Machine-learning estimates, not calculations

polar orthorhombic hafnia (Pca2₁), nickel hopping between interstitial positions, charge state +1; ML-estimated r²SCAN; migration barrier: 1.78 eV
rutile germania (P4₂/mnm), cobalt hopping between interstitial positions, charge state +3; estimated HSE; migration barrier: 2.25 eV
WC-type tantalum mononitride (P6̄m2), vacancy-assisted diffusion of substitutional arsenic on tantalum sites; estimated r²SCAN; migration barrier: 3.18 eV
ZnO (P63mc), B migration by the interstitial mechanism, wurtzite, charge -1; ML-r²SCAN; migration barrier: 1.38 eV